Estimates, from a fitted model

compound | ML-estimated characteristic Debye temperature [K]
Pt0.06Ir0.94 385
HfB2Rh 471
Fe0.12Ni0.88 458
LuHf6Ge6 327
Co2MnO2P2Sr2 341
TaNb2Si2 460
LaCuP2 338
SbGe 218
ZnSrP2 350
YbAuTe (No. 62) 160
YbB2Sn2 300
HoCoB4 690
Gd0.8Ce0.2 (No. 194) 161
LaSi12Os4 (No. 204) 493
CaCu2As2 281
ZrAs1.58S0.1716Se0.2184 361
CePt4In 226
SmGeFe 293
LaInNi4 291
Er4ZnCuPd2 215
Zr0.92Dy0.08 258
Cd2NbPO6 332
SnVFe 362
Cd5Al2 213